Predictions of a model fitted to DFT for possibly hypothetical materials (not first-principles results)

| crystal | functional | interface dipole potential [eV] |
|---|---|---|
| Pbam Ca2SnO4(101) on P-3m1 Sm2O2S(01-11) | ML-r²SCAN+rVV10 | -0.85 |
| tetragonal CuInS₂(101) covered by cubic ErAuSn(100) | ML-r²SCAN+rVV10 | -1.19 |
| high-temperature BaSiO₃(001) covered by rutile-type RuO₂(110) | ML-r²SCAN+rVV10 | 1.97 |
| tetragonal CaHI(001) covered by orthorhombic SiSe₂(010), fit 2 | ML-r²SCAN+rVV10 | -0.02 |
| tetragonal Ga₂AsP(100) [zincblende (110)] covered by monoclinic Y₂SiO₅(201̄) | ML-r²SCAN+rVV10 | -1.38 |
| rhombohedral RbHoS₂(101̄1) covered by orthorhombic SrBi₂Ta₂O₉(100) | ML-r²SCAN+rVV10 | 2.31 |
| hexagonal WS₂(0001) covered by orthorhombic KO(110), fit 2 | ML-r²SCAN+rVV10 | -1.46 |
| cubic LiBr(100) covered by hexagonal Hf(101̄1) | ML-r²SCAN+rVV10 | 1.29 |
| sillenite-type Bi₁₂GeO₂₀(100) covered by tetragonal Zr₂Si(001) | ML-r²SCAN+rVV10 | 0.30 |
| P-43m Cu3TaSe4(110) on F-43m BN(110) | ML-r²SCAN+rVV10 | -0.31 |
| orthorhombic Ca₂Si(011) covered by tetragonal BaSrTi₂O₆(100) [perovskite (110)] | ML-r²SCAN+rVV10 | 1.11 |
| rhombohedral RbLaS₂(101̄4) covered by hexagonal BN(0001), fit 2 | ML-r²SCAN+rVV10 | -0.16 |
| rhombohedral Sb₂Te₃(0001) covered by cubic AlP(110) | ML-r²SCAN+rVV10 | 0.54 |
| I-42m Cu2HgGeS4(110) on Fd-3m Si(100), fit 3 | ML-r²SCAN+rVV10 | 0.31 |
| orthorhombic CaH₂(001) covered by hexagonal Ti(0001) | ML-r²SCAN+rVV10 | 2.89 |
| Cmc21 Ge2ON2(110) on P63mc CdS(10-10), fit 2 | ML-r²SCAN+rVV10 | 0.04 |
| R-3m Bi2Te2S(0001) on P63mc AlN(11-20) | ML-r²SCAN+rVV10 | -0.44 |
| orthorhombic Na₂PtO₂(001) covered by orthorhombic MgTi₂O₅(001) | ML-r²SCAN+rVV10 | 1.55 |
| tetragonal AgTcO₄(001) covered by hexagonal CdSe(112̄0) | ML-r²SCAN+rVV10 | -0.21 |
| cubic InSb(100) covered by hexagonal NdGa₂(101̄2) | ML-r²SCAN+rVV10 | -0.72 |
| Fm-3m Ir(100) on Pnma Ca2Sn(001) | ML-r²SCAN+rVV10 | 2.99 |
| monoclinic Cu₂SiSe₃(010) covered by B1 MgO(100) | ML-r²SCAN+rVV10 | -1.00 |
| rhombohedral MgCN₂(011̄2) covered by fcc Cu(111) | ML-r²SCAN+rVV10 | 1.26 |
| Fm-3m SnTe(111) on P-3m1 AgScSe2(10-12) | ML-r²SCAN+rVV10 | -0.55 |
| cubic La₂O₃(110) covered by cubic Na₂Se(111) | ML-r²SCAN+rVV10 | 0.42 |
| monoclinic BiVO₄(110) covered by cubic ZnGa₂O₄(110), fit 2 | ML-r²SCAN+rVV10 | 1.22 |
| cubic BeS(110) covered by trigonal CaMg₂Sb₂(0001) | ML-r²SCAN+rVV10 | -0.55 |
| cubic SrTiO₃(110) covered by cubic CdSe(110), fit 2 | ML-r²SCAN+rVV10 | 0.56 |
| cubic C(111) covered by cubic CoSi₂(111), fit 3 | ML-r²SCAN+rVV10 | -1.38 |
| trigonal AgScSe₂(101̄0) covered by cubic TiN(100), fit 2 | ML-r²SCAN+rVV10 | -2.08 |
| cubic SiGe(110) covered by face-centered cubic Pt(100), fit 2 | ML-r²SCAN+rVV10 | 0.85 |
| P63/mmc WSe2(0001) on Fm-3m KBr(110) | ML-r²SCAN+rVV10 | 0.18 |